Estimated by a model fitted to DFT

With ML-predicted DFT-HSE06, we obtain for the Sn_Ga–Mn_i center in β-gallium oxide (remark: shallow levels aren't counted) a transition level above valence band (+4/+3) of 1.01 eV.
Calculations on the Cl_i–O_i center in corundum (alumina) with ML-estimated DFT-HSE06 (remark: shallow levels aren't counted) yield a transition level above valence band (0/-1) of 3.91 eV.
Calculations on the Al_In–As_In center in cubic indium oxide with ML-predicted DFT-HSE06 (remark: shallow levels aren't counted) yield a transition level above valence band (+2/0) of 2.32 eV.
With estimated DFT-HSE06, we obtain for the P_N–Sr_B center in h-boron nitride [P6_3/mmc, No. 194] (remark: shallow levels aren't counted) a transition level above valence band (-1/-2) of 5.11 eV.
With ML-DFT-HSE06, we obtain for the Zn_Al–C_i center in aluminum nitride (remark: shallow levels aren't counted) a transition level above valence band (-1/-2) of 4.33 eV.
Calculations on the Lu_Hf–V_Hf center in monoclinic hafnium oxide [P2_1/c, No. 14] with surrogate DFT-HSE06 (remark: shallow levels aren't counted) yield a transition level above valence band (-3/-5) of 2.39 eV.
Calculations on the F_O–K_i center in alpha-quartz silica [P3_221, No. 154] with ML-DFT-HSE06 (remark: shallow levels aren't counted) yield a transition level above valence band (+2/0) of 3.86 eV.
With ML-predicted DFT-HSE06, we obtain for the F_Si–Zn_Si center in silicon (remark: shallow levels aren't counted) a transition level above valence band (0/-1) of 0.91 eV.